Surrogate-model predictions

rhombohedral perovskite LaAlO3, Ta on the La site beside substitutional Sn on the Al sublattice
functional: ML-estimated HSE06
remark: shallow levels aren't counted
transition level above valence band (+1/0): 4.76 eV

θ-Al2O3, missing Al atom beside Li replacing an Al atom
functional: surrogate HSE06
fixed-charge binding energy for Li_Al(-2) + v_Al(-3) → Li_Al–v_Al(-5): -2.11 eV

In2O3, -2 state of C in interstitial configuration, bixbyite
functional: surrogate HSE06
activation energy for migration: 1.96 eV

monoclinic ZrO2, Lu_Zr-Ti_Zr pair
functional: ML-predicted HSE06
binding energy (positive if they attract) (between neutral defects): 0.27 eV

Si-I, chlorine at a silicon site paired with a Cu_i interstitial
functional: estimated HSE06
binding energy (positive if they attract) (Cl_Si(0) + Cu_i(0) → Cl_Si–Cu_i(0)): 1.44 eV

Ge (space group Fd-3m), interstitial Mn in the +1 charge state, diamond-cubic
functional: estimated HSE06
migration enthalpy: 0.41 eV

2H-MoS2 (space group P63/mmc), H interstitial paired with the Cu_Mo substitutional defect at nearest-neighbour distance
functional: surrogate HSE06
binding energy (positive if they attract) (Fermi level at the valence band's top): 0.81 eV

β-Ga2O3 (space group C2/m), C substituting for O in the first coordination shell of Ge occupying one Ga site
functional: surrogate HSE06
binding energy (positive if they attract) (C_O(+4) + Ge_Ga(+1) → C_O–Ge_Ga(+5)): -1.06 eV

wurtzite AlN, Mn on interstitial sites in the +1 charge state
functional: ML-r2SCAN
activation energy for migration: 2.51 eV

C-type Y2O3, Sc occupying one Y site with the O interstitial as its nearest neighbour
functional: estimated HSE06
complex binding energy, Sc_Y(0) + O_i(0) → Sc_Y–O_i(0): 0.21 eV

monoclinic HfO2, nearest-neighbor pair of a Si_O substitution and a Sc_Hf substitution
functional: surrogate HSE06
remark: shallow levels aren't counted
transition level above valence band (+1/-1): 3.27 eV

cubic BN, nearest-neighbor pair of a boron vacancy and magnesium at a boron site
functional: ML-estimated HSE06
remark: shallow levels aren't counted
thermodynamic charge transition level (0/-1) from the valence band: 1.69 eV

wurtzite GaN, Sr on Ga's site next to interstitial F
functional: surrogate HSE06
defect-pair binding energy for Sr_Ga(+1) + F_i(+1) → Sr_Ga–F_i(+2): 0.75 eV

C, As_C bound to a nearest-neighbour C vacancy with charge 0, diamond-cubic
functional: estimated HSE06
kinetic barrier to long-range diffusion: 8.68 eV

SiC (space group P63mc), interstitial niobium diffusion, 4H, charge +2
functional: ML-estimated r2SCAN
diffusion barrier: 2.74 eV

YOF (space group R-3m), Na atom at an interstitial site with charge +1, rhombohedral
functional: ML-r2SCAN
activation energy for migration: 1.93 eV

quartz-type GeO2, Ti on Ge's site next to interstitial N
functional: surrogate HSE06
neutral complex dissociation energy: 0.42 eV

zinc-blende InP, complex of Sr substituting for In and a P vacancy
functional: ML-estimated HSE06
binding energy (attraction positive) for Sr_In(-1) + v_P(+1) → Sr_In–v_P(0): 1.06 eV

zinc-blende BAs, Mn interstitial paired with an extra C atom between lattice sites at nearest-neighbour distance
functional: estimated HSE06
binding energy associated with C_i(0) + Mn_i(+1) → C_i–Mn_i(+1): 1.19 eV

CaF2 (space group Fm-3m), nearest-neighbor pair of an O interstitial and Sb in place of one Ca atom
functional: ML-predicted HSE06
binding energy (positive if they attract) (Sb_Ca(-3) + O_i(-2) → Sb_Ca–O_i(-5)): -1.26 eV

hexagonal La2O3 (space group P-3m1), Ge replacing a La atom paired with P substituting for O
functional: estimated HSE06
binding energy of the complex formed via Ge_La(+1) + P_O(+1) → Ge_La–P_O(+2): 1.62 eV

wurtzite BeO (space group P6_3mc, hexagonal), interstitial vanadium diffusion, 5+ charge state
functional: ML-predicted HSE06
migration barrier: 2.84 eV

bixbyite Sc2O3, mobile interstitial N in the -1 charge state
functional: ML-predicted HSE06
rate-limiting migration barrier: 1.61 eV

SiGe, ordered as zinc blende (the real alloy is random), Na_Ge-Sn_Si pair
functional: estimated HSE06
remark: shallow levels aren't counted
thermodynamic -1/-2 level above the valence band: 0.88 eV

bulk 2H-WS2, substitutional Be on the W site directly beside one P atom in place of a host W atom
functional: estimated HSE06
remark: shallow levels aren't counted
-2/-3 level, VBM-referenced: 1.16 eV

anatase TiO2, N at an O site paired with an extra, interstitial Li atom
functional: ML-predicted HSE06
neutral-state association energy: 2.06 eV

ZnTe (space group F-43m), migration of interstitial Zr, zinc-blende, charge +4
functional: estimated r2SCAN
migration barrier: 1.71 eV

MgO (space group Fm-3m), titanium at a magnesium site beside a nickel atom occupying a magnesium site
functional: ML-predicted HSE06
charge-neutral pair binding energy: 0.39 eV

HfZrO4 (space group Pc), complex of O at a site normally held by Zr and the Y-on-Zr substitution at nearest-neighbour separation, an ordered alloy
functional: surrogate HSE06
remark: shallow levels aren't counted
location of ε(-3/-4) above the valence band edge: 4.31 eV

zinc-blende GaSb, Y interstitial carrying total charge +3
functional: estimated r2SCAN
energy barrier for diffusion (excluding formation): 1.44 eV

3C-GaP, complex of a Se atom occupying a P site and a C_i interstitial
functional: ML-estimated HSE06
binding energy (positive if they attract) (between neutral defects): 1.45 eV

Au, Pt_Au-V_Au pair, fcc
functional: estimated r2SCAN
activation energy for migration: 0.66 eV